Machine-learning estimates for known or invented materials:

According to ML-r2SCAN meta-GGA, (ZrO₂)₀.₄₈₄(BaO)₀.₄₆₃(La₂O₃)₀.₀₅₃ glass (remark: a learned potential made the glass) has a static dielectric constant of 18.3. According to ML-r2SCAN meta-GGA, a neutral missing Ni atom (VNi) in MoNiZr [Pnma] (Ni-rich conditions) has a defect formation energy of 2.15 eV.